| Crystal | Symmetry | Case | Method | Remark | Result |
|---|---|---|---|---|---|
| (101̄1)-oriented Sr₆YSc(BO₃)₆ surface | R3̄ | from the bulk band edges | ML-HSE | - | ionization energy 7.28 eV |
| K8Cu16V7MoSe32 | P1 | - | ML-r2SCAN+rVV10 | - | shear modulus 11.1 GPa |
| CaHfO3/LaGaO3 on SrTiO3(001) | - | - | an ML model of a dielectric-dependent hybrid + SOC | this method failed a lab check | hole barrier from the first layer into the second -0.28 eV |
| crystalline W3Au on amorphous ZrO2 | - | - | ML-r²SCAN | a learned potential made the glass | unrelaxed work of separation 2.86 J/m² |
| Sc2Pd6Be | Fm-3m | - | ML-r²SCAN | - | bulk modulus 157 GPa |
| diamond(001)/MnSi interface | - | - | ML-r²SCAN | - | interface energy 4.50 J/m² |
| NbSe₂/TiS₃ monolayer | - | - | ML-r2SCAN+rVV10 | - | unrelaxed work of separation 0.29 J/m² |
| Nb₂PdTe₅ | C2/m | - | ML-r2SCAN+rVV10 | - | plasma frequency 1.64 eV |
| WSi₂(110) covered by Si₂CN₄(100) | - | - | ML-r2SCAN+rVV10 | this method failed a lab check | work of separation 1.70 J/m² |
| crystalline V3Ru on amorphous Al2O3 | - | - | ML-r²SCAN | a learned potential made the glass; this method failed a lab check | effective work function 4.13 eV |
| crystalline HfTaC₂/a-HfO₂ | - | - | ML-r²SCAN | a learned potential made the glass | unrelaxed work of separation 2.04 J/m² |
| HfMo2Se8 | P-31c | (0001) surface, from the bulk band edges | ML-r2SCAN+rVV10 | - | ionization energy 5.54 eV |
| CrNb₂Mo₂O₁₄ | Pc | - | ML-r2SCAN+rVV10 | - | formation energy -2.31 eV per atom |
| amorphous SiO2/HfO2 with an oxide layer of 75% Ge and 25% W | - | - | ML-r²SCAN | a learned potential made the glass; this method failed a lab check; the HfO2 is largely crystalline | threshold shift -0.161 V |
| melt-quenched amorphous Si–P–O–N (26.1 at.% Si, 10.7 at.% P, 31.6 at.% O and 31.6 at.% N) | - | - | ML-r2SCAN with HSE06's shift | a learned potential made the glass; this method failed a lab check | predicted Tauc gap 5.21 eV |
| AgInSeS | Cc | Sn replacing In | ML-HSE | further charges may be stable | transition level above valence band (0/-1) 1.39 eV |
| In(SeO₃)F | P2₁/m | O vacancy defect | ML-HSE | further charges may be stable | transition level above valence band (+1/0) 2.07 eV |
| Ba2ZrTa2N6 | R-3m | - | ML-r²SCAN | - | hole mass 0.68 m_e |
| Ge₃AuZn₄ | P4/mmm | - | ML-r²SCAN | - | formation energy 0.08 eV per atom |
| Mg₃Ga₃Ge₂SbO₁₄ | P321 | Mgᵢ diffusion, ion charge: 2, path: the easiest | ML-HSE06 on a learned potential's paths | - | migration barrier 0.97 eV |
| CdTe(110)/Li interface | - | - | ML-r²SCAN | - | interface energy -3.61 J/m² |
| K3InAs2 | P-1 | Tm on K's site | ML-r2SCAN+rVV10 with HSE06 band edges | further charges may be stable; 4f levels left out | transition level above valence band (+1/0) 0.89 eV |
| CaLa₂Ag₆ | P6/mmm | - | ML-r²SCAN | - | plasma frequency 4.32 eV |
| BaSe3 | P-421m | N on Se's site | ML-HSE | further charges may be stable | transition level above valence band (0/-1) 1.15 eV |